Machine-learning estimates, not calculations

{"compound": "MgO", "space_group": "Fm-3m", "system": "P on Mg's site next to a vacancy of Mg", "method": "estimated HSE06", "binding energy of the complex (positive = bound) for P_Mg⁺ + V_Mg²⁻ ⇌ (P_Mg-V_Mg)⁻ [eV]": 1.36}
{"compound": "CuAu-I ordered InGaAs2", "space_group": "P-4m2", "system": "Sc on Ga's site next to Zn on Ga's site, an ordered alloy", "method": "ML-HSE06", "binding energy of the complex (positive = bound) for Sc_Ga⁰ + Zn_Ga⁻ ⇌ (Sc_Ga-Zn_Ga)⁻ [eV]": -0.01}
{"compound": "wurtzite AlN", "system": "Ti-Ta pair (Ti_Al–Ta_Al)", "method": "ML-HSE06", "binding energy of the complex (positive = bound) for EF = Ev + Eg/2 [eV]": -0.53}
{"compound": "quartz (SiO2)", "space_group": "P3221, #154", "system": "N-B pair (N_i–B_Si)", "method": "ML-HSE06", "binding energy of the complex (positive = bound) for B_Si⁰ + N_i⁺ ⇌ (B_Si-N_i)⁺ [eV]": 2.95}
{"compound": "m-HfO2", "system": "Fe-W pair (Fe_i–W_Hf)", "method": "estimated HSE06", "binding energy of the complex (positive = bound) for W_Hf⁻ + Fe_i⁰ ⇌ (W_Hf-Fe_i)⁻ [eV]": 0.67}
{"compound": "zinc blende GaP", "system": "Mn-Be pair (Mn_i–Be_i)", "method": "ML-predicted HSE06", "binding energy of the complex (positive = bound) for EF = Ev + Eg/2 [eV]": 0.76}
{"compound": "corundum (Al2O3)", "system": "Na-C pair (Na_Al–C_O)", "method": "surrogate HSE06", "binding energy of the complex (positive = bound) for neutral pair from neutral constituents [eV]": 6.01}
{"compound": "molybdenite (MoS2)", "space_group": "P63/mmc, #194", "system": "Se-As pair (Se_S–As_S)", "method": "estimated HSE06", "binding energy of the complex (positive = bound) for As_S⁰ + Se_S⁰ ⇌ (As_S-Se_S)⁰ [eV]": -0.04}
{"compound": "wurtzite GaN", "space_group": "P63mc, #186", "system": "H-Be pair (H_i–Be_Ga)", "method": "ML-predicted HSE06", "binding energy of the complex (positive = bound) for neutral pair from neutral constituents [eV]": 4.43}
{"compound": "monoclinic ZrO2", "system": "Nb-Mo pair (Nb_Zr–Mo_Zr)", "method": "ML-estimated HSE06", "binding energy of the complex (positive = bound) for Mo_Zr⁰ + Nb_Zr⁻ ⇌ (Mo_Zr-Nb_Zr)⁻ [eV]": 0.12}
{"compound": "hexagonal La2O3", "space_group": "P-3m1, #164", "system": "Cu-Ge pair (Cu_i–Ge_La)", "method": "ML-predicted HSE06", "binding energy of the complex (positive = bound) for neutral pair from neutral constituents [eV]": 2.92}
{"compound": "hafnon (HfSiO4)", "system": "P-B pair (P_Si–B_Hf)", "method": "ML-predicted HSE06", "binding energy of the complex (positive = bound) for B_Hf⁺ + P_Si⁺ ⇌ (B_Hf-P_Si)²⁺ [eV]": 0.17}
{"compound": "cuprite (Cu2O)", "system": "Mg-Li pair (Mg_Cu–Li_Cu)", "method": "ML-HSE06", "binding energy of the complex (positive = bound) for neutral pair from neutral constituents [eV]": 0.15}
{"compound": "rutile TiO2", "space_group": "P42/mnm, #136", "system": "Ta-Al pair (Ta_Ti–Al_Ti)", "method": "ML-HSE06", "binding energy of the complex (positive = bound) for Al_Ti⁰ + Ta_Ti⁺ ⇌ (Al_Ti-Ta_Ti)⁺ [eV]": 0.05}
{"compound": "h-BN", "space_group": "P63/mmc, #194", "system": "Sc-Ba pair (Sc_B–Ba_B)", "method": "ML-HSE06", "binding energy of the complex (positive = bound) for neutral pair from neutral constituents [eV]": 1.15}
{"compound": "Ga1 In1 O4 Zn1", "space_group": "P2/m, #10", "system": "Ge-F pair (Ge_Ga–F_O), ordered alloy", "method": "ML-estimated HSE06", "binding energy of the complex (positive = bound) for F_O⁺ + Ge_Ga⁺ ⇌ (F_O-Ge_Ga)²⁺ [eV]": -0.6}